Task: estimate the ML-DFT-r2SCAN result for BaLaLiO3 (space group P2_1/m).
Answer: atomisation energy per atom 5.60 eV atom⁻¹

Q: What does ML-r²SCAN+rVV10 give for CaSnS3 (space group P21/c)?
A: The atomisation energy per atom is 4.20 eV atom⁻¹.

Q: What does ML-r²SCAN+rVV10 give for F2Au3As (space group Fmmm)?
A: The atomisation energy per atom is 3.41 eV atom⁻¹.

Task: estimate the ML-r²SCAN+rVV10 result for LiCa2MnF9 (space group F-43m).
Answer: atomisation energy per atom 4.86 eV atom⁻¹

Q: What does ML-DFT-r2SCAN give for AgHgInSe3 (space group Cm)?
A: The atomisation energy per atom is 2.63 eV atom⁻¹.

Task: estimate the ML-DFT-r2SCAN result for CaCs6As4 (space group P-6m2).
Answer: atomisation energy per atom 2.23 eV atom⁻¹

Task: estimate the ML-DFT-r2SCAN result for Mn3Al2B4 (space group Immm).
Answer: atomisation energy per atom 4.96 eV atom⁻¹

Q: What does ML-r²SCAN+rVV10 give for ordered Sr0.5Ca0.5LaS2 (space group P2/m)?
A: The atomisation energy per atom is 5.55 eV atom⁻¹.

Q: What does ML-DFT-r2SCAN give for Sc6Sb3PS2 (space group C2/m)?
A: The atomisation energy per atom is 4.96 eV atom⁻¹.

Task: estimate the ML-DFT-r2SCAN result for Sr2GeRh2 (space group C2/c).
Answer: atomisation energy per atom 4.26 eV atom⁻¹

Q: What does ML-DFT-r2SCAN give for Ba2SmMgN3 (space group P2_1)?
A: The atomisation energy per atom is 4.40 eV atom⁻¹.

Q: What does ML-DFT-r2SCAN give for Nb3AlC2 (space group P6_3/mmc)?
A: The atomisation energy per atom is 7.03 eV atom⁻¹.

Q: What does ML-DFT-r2SCAN give for Ta3Ga4 (space group I4/mmm)?
A: The atomisation energy per atom is 5.22 eV atom⁻¹.

Task: estimate the ML-DFT-r2SCAN result for K3La3ZrTiS10 (space group P2_1/c).
Answer: atomisation energy per atom 5.05 eV atom⁻¹

Q: What does ML-DFT-r2SCAN give for DyCo2MoO6 (space group Pnma)?
A: The atomisation energy per atom is 5.81 eV atom⁻¹.

Task: estimate the ML-DFT-r2SCAN result for Nb6RuPd (space group Pm-3).
Answer: atomisation energy per atom 6.36 eV atom⁻¹